Machine-learning estimates, not calculations

Calculations on Pmmn Cu3Sn(100) on C2/m TaTe2(20-1) with ML-r2SCAN+rVV10 yield a work of separation of 0.8 J/m².

Calculations on orthorhombic Ag2BaSnS4(010) covered by rhombohedral KYS2(0001) with ML-r2SCAN+rVV10 yield a work of separation of 0.3 J/m².